Machine-learning estimates, not calculations

Q: What does ML-estimated r2SCAN+rVV10 give for an orthorhombic Nb3B4 (101)/monoclinic tantalum ditelluride (20-1) junction?
A: The work of separation is 1.8 J/m2.

Task: estimate the ML-estimated r2SCAN+rVV10 result for a cubic LaMg (111)/hexagonal zirconium diboride (0001) junction.
Answer: work of separation 4.2 J/m2

Task: estimate the ML-estimated r2SCAN+rVV10 result for a cubic beryllium selenide (110)/hexagonal BaAgSb (10-10) junction.
Answer: work of separation 0.5 J/m2

Task: estimate the ML-estimated r2SCAN+rVV10 result for a fcc copper (111)/hexagonal lithium peroxide (10-12) junction (remark: this method failed a lab check: work of separation).
Answer: work of separation 1.5 J/m2

Q: What does ML-estimated r2SCAN+rVV10 give for Pnma NiGe(001) on Cmmm CdUO4(010) (remark: this method failed a lab check: work of separation)?
A: The work of separation is 0.9 J/m2.

Q: What does ML-estimated r2SCAN+rVV10 give for an orthorhombic chromium monoboride (021)/hexagonal vanadium diboride (10-11) junction?
A: The work of separation is 5.3 J/m2.

Q: What does ML-estimated r2SCAN+rVV10 give for Fd-3m YNi2(111) on Fm-3m Pb(100)?
A: The work of separation is 2.3 J/m2.

Task: estimate the ML-estimated r2SCAN+rVV10 result for I4/mmm TiGa3(112) on Pm-3m TbZn(110).
Answer: work of separation 2.5 J/m2

Task: estimate the ML-estimated r2SCAN+rVV10 result for an orthorhombic calcium sulfate (001)/zircon-type zirconium silicate (100) junction.
Answer: work of separation 0.5 J/m2

Task: estimate the ML-estimated r2SCAN+rVV10 result for P6322 Ni3N(0001) on I4/mmm In(110).
Answer: work of separation 2.8 J/m2

Task: estimate the ML-estimated r2SCAN+rVV10 result for a bct protactinium (101)/scheelite-type CaZnF4 (001) junction (remark: this method failed a lab check: work of separation).
Answer: work of separation 2.2 J/m2

Q: What does ML-estimated r2SCAN+rVV10 give for Fm-3m Ag(110) on Pm-3m LaPb3(100)?
A: The work of separation is 1.6 J/m2.

Q: What does ML-estimated r2SCAN+rVV10 give for a hcp erbium (10-10)/rhombohedral scandium chloride (0001) junction (remark: this method failed a lab check: work of separation)?
A: The work of separation is 0.7 J/m2.

Task: estimate the ML-estimated r2SCAN+rVV10 result for a cubic TiIr3 (100)/cubic cesium lead fluoride (100) junction (remark: this method failed a lab check: work of separation).
Answer: work of separation 1.3 J/m2

Q: What does ML-estimated r2SCAN+rVV10 give for a hexagonal titanium (10-11)/cubic scandium trialuminide (100) junction?
A: The work of separation is 4 J/m2.

Task: estimate the ML-estimated r2SCAN+rVV10 result for a bcc potassium (100)/orthorhombic Bi2TeO5 (100) junction (remark: this method failed a lab check: work of separation).
Answer: work of separation 0.6 J/m2